Every entry in this file is a machine-learned estimate of what the listed functional would return, not a calculated or measured result. Some random noise has been added.

Within the ML-predicted DFT-r2SCAN approximation, the interfacial segregation energy for an interstitial zinc atom at the buried interface of Sr₅Ge₃-covered SiGe(100) (remark: an idealized interface) takes the value about -2.0 eV.
Next is a single beryllium atom replacing Si at the interface between TiAl₃ and Si(100) (remark: an idealized interface), where ML-predicted DFT-r2SCAN puts the segregation energy (best interface site versus semiconductor bulk, negative values favour pile-up) at -1.9 eV.
We report the ML-predicted DFT-r2SCAN best-site segregation energy (interface minus semiconductor interior) for bismuth on the Si sublattice at the interface that Si(100) forms with YH₂ (remark: an idealized interface) as -1.67 eV.
ML-predicted DFT-r2SCAN predicts the bulk-to-interface segregation energy for one oxygen atom in an interstitial position at the boundary between Si(100) and a film of a-Ga₂O₃ (remark: an idealized interface; a learned potential made the glass) to be -1.6 eV.
ML-predicted DFT-r2SCAN | one sodium atom in an interstitial position at the interface between Ti₂Pd₃ and SiGe(100) (remark: an idealized interface) | dopant segregation energy (best interface site relative to the semiconductor interior, negative if the interface is preferred) | -1.6 eV
The ML-predicted DFT-r2SCAN result for the segregation energy of an interface between Ni₃Sn₄ (relaxed from COD 2106093) and Si(100) containing the Cr_i defect (remark: an idealized interface) is -1.76 eV.
Turning to the palladium interstitial located at the SiGe(100)/Nb₅Si₃ (relaxed from COD 1528784) boundary (remark: an idealized interface), the ML-predicted DFT-r2SCAN dopant segregation energy (best interface site relative to the semiconductor interior, negative if the interface is preferred) amounts to -2.2 eV.
Modelling bismuth on a host lattice site placed at the ScNi₂Ga-on-Si(111) interface (remark: an idealized interface) with ML-predicted DFT-r2SCAN, one finds that the interfacial segregation energy (energy at the preferred interface site, taking the semiconductor interior as zero) is -1.4 eV.
The ML-predicted DFT-r2SCAN minimum segregation energy (interface minus semiconductor interior, at the most favourable site) for the tungsten interstitial sitting between the ZrSi₂ film and the Ge(111) surface (remark: an idealized interface) is -2.7 eV.
For one hydrogen atom in an interstitial position placed at the AuGa-on-SiGe(110) interface (remark: an idealized interface), the ML-predicted DFT-r2SCAN dopant segregation energy is about -1.60 eV.
System: copper at an interstitial site at the interface of HfIr₃ on SiGe(110) (remark: an idealized interface); functional: ML-predicted DFT-r2SCAN; interface segregation energy (lowest-energy interface site minus semiconductor bulk site): -1.7 eV.
Modelling an interstitial silver atom sitting between the Hf₃Si₂ (U3Si2 type) film and the Si(100) surface (remark: an idealized interface) with ML-predicted DFT-r2SCAN, one finds that the solute segregation energy (energy with the dopant at its preferred interface site less that with it in the semiconductor) is about -2.3 eV.
The predicted segregation energy (dopant energy at the best interface site minus that inside the semiconductor) for the a-HfO₁.₂₂N₀.₅₂/SiGe(100) interface with interstitial copper (remark: an idealized interface; a learned potential made the glass), using ML-predicted DFT-r2SCAN, is -1.21 eV.
As for a single hafnium interstitial at the interface of Si(100) with an overlayer of Co (remark: an idealized interface), the segregation energy (dopant energy at the best interface site minus that inside the semiconductor) with ML-predicted DFT-r2SCAN comes out at about -3.4 eV.
For an extra gold atom between lattice sites located at the Si(111)/PdTe (relaxed from COD 1538227) boundary (remark: an idealized interface), the best-site segregation energy at the ML-predicted DFT-r2SCAN level of theory is -2.3 eV.
Estimated segregation energy (dopant energy at the best interface site minus that inside the semiconductor) for lithium at an interstitial site in the interfacial region of ErAs/Si(100) (remark: an idealized interface) (ML-predicted DFT-r2SCAN): about -1.50 eV.
